CuTmF₅ (C2/c) by ML-r²SCAN (remark: 4f levels left out) -> predicted bandgap energy 1.63 eV
GaAs/InAs on GaAs(001) by ML-HSE06+SOC (remark: this method failed a lab check) -> conduction-band edge of InAs above that of GaAs -0.59 eV